Estimates for ideal, clean interfaces

CoAl(110)/BeAl2O4(101) (olivine type) stack; estimated r2SCAN+rVV10 (remark: this method failed a lab check: a work of adhesion's change between two substrates); work of separation 1.43 J/m²
SnSe(100) (Pnma) covered by Sn2S3(001); estimated r2SCAN+rVV10; work of separation 0.27 J/m²
Fm-3m ErSb(100) on F-43m ScPdSb(100); estimated r2SCAN+rVV10 (remark: this method failed a lab check: work of separation); work of separation 1.84 J/m²
TaMoN(001) covered by ScGe(010); estimated r2SCAN+rVV10; work of separation 1.65 J/m²
P6/mmm YGa2(10-11) on I-4 Zr3Te(110); estimated r2SCAN+rVV10; work of separation 3.04 J/m²
Ag2F(10-10) covered by AlB2-type YSi2(11-20); estimated r2SCAN+rVV10; work of separation 1.79 J/m²
NaMgF3(101) covered by Cu2ZnGeSe4(001); estimated r2SCAN+rVV10; work of separation 0.46 J/m²
P-3m1 CaZn2As2(10-11) on P63mc PbI2(0001); estimated r2SCAN+rVV10; work of separation 0.25 J/m²
Pm-3m AuZn(100) on I4/m Hf5Te4(110); estimated r2SCAN+rVV10; work of separation 1.43 J/m²
BaPdS2(010) covered by V2AlC(10-10); estimated r2SCAN+rVV10 (remark: this method failed a lab check: work of separation); work of separation 1.09 J/m²
P4/nmm BaHI(001) on P-3m1 ZrSe2(0001); estimated r2SCAN+rVV10; work of separation 0.2 J/m²
R-3 ZnGeO3(0001) on P-3m1 Ge2Sb2Te5(0001); estimated r2SCAN+rVV10; work of separation 0.44 J/m²
ZrH2(101) covered by PtSn(10-10); estimated r2SCAN+rVV10; work of separation 1.44 J/m²
AlP(100) covered by Ba3SnO(111); estimated r2SCAN+rVV10 (remark: this method failed a lab check: work of separation); work of separation 1.94 J/m²
P6/mmm SrAg5(10-10) on P6/mmm ZrB2(0001); estimated r2SCAN+rVV10; work of separation 2.7 J/m²
Hf3AlN(021) covered by YH2(110); estimated r2SCAN+rVV10; work of separation 1.99 J/m²
CuAlTe2(001) covered by Al(100); estimated r2SCAN+rVV10 (remark: this method failed a lab check: work of separation); work of separation 0.87 J/m²
BiInO3(110) covered by ZnTe(100); estimated r2SCAN+rVV10; work of separation 0.85 J/m²
LiTl(100) covered by Hf3AlN(021); estimated r2SCAN+rVV10; work of separation 2.18 J/m²
P63/mmc Mg(0001) on Pm-3m SrHg(100); estimated r2SCAN+rVV10; work of separation 1.5 J/m²
Na3AgO2(110) covered by GaAs(110); estimated r2SCAN+rVV10; work of separation 0.93 J/m²
P63/mmc GaS(0001) on I4/mmm Pr2O2Te(101); estimated r2SCAN+rVV10; work of separation 0.33 J/m²
Zn2SnO4(010) [spinel (110)] covered by Co2MnSn(110); estimated r2SCAN+rVV10 (remark: this method failed a lab check: work of separation); work of separation 2.85 J/m²